Rough figures, taken from calculations and perturbed at random.

What does approximate r2SCAN+rVV10 give for the ideal work of separation (unrelaxed) of the ZrC (100)–1L-WSSe (S side down) interface? 0.5 J m⁻².
Using approximate r2SCAN+rVV10, we find that the ideal work of separation (unrelaxed) for monolayer MoTe2 on Rh(100) is 2.08 J m⁻².
We report the approximate r2SCAN+rVV10 ideal work of separation (unrelaxed) for the TaN (100)–1L-BiOI interface as 0.90 J m⁻².
Method: approximate r2SCAN+rVV10; property: ideal work of separation (unrelaxed); structure: the Ru (101̄1)–1L-α-In₂Se₃ (tetrahedral In down) interface (remark: the sheet didn't stay whole); value: 3.1 J m⁻².
With exchange and correlation described by approximate DFT-r2SCAN, the work of separation W_sep without relaxation for the a-HfSiO₄/crystalline TaWN₂ interface (remark: a learned potential made the glass) is 1.09 J m⁻².
For the a-HfO₂/crystalline TiN interface, with 7 interfacial O atoms per nm² (remark: a learned potential made the glass), the work of separation W_sep without relaxation at the approximate DFT-r2SCAN level of theory is 5.3 J m⁻².
The work of separation W_sep without relaxation that approximate DFT-r2SCAN assigns to the a-SiO₂/Mg₃Ni interface (remark: a learned potential made the glass) is about 0.8 J m⁻².
Approximate DFT-r2SCAN puts the work of separation W_sep without relaxation for the a-HfO₂/crystalline WN interface (remark: a learned potential made the glass) at 2.56 J m⁻².
Approximate DFT-r2SCAN | Nb3Mg on amorphous HfO2 (remark: a learned potential made the glass) | work of separation W_sep without relaxation | 2.3 J m⁻²
What does approximate DFT-r2SCAN give for the work of separation W_sep without relaxation of the a-HfSiO₄/crystalline PtTa interface, with 2 interfacial O atoms per nm² (remark: a learned potential made the glass)? about 2.46 J m⁻².
For the VTe₂–1L-ZrS₂ interface, the ideal work of separation (unrelaxed) expected from approximate r2SCAN+rVV10 is 0.48 J m⁻².
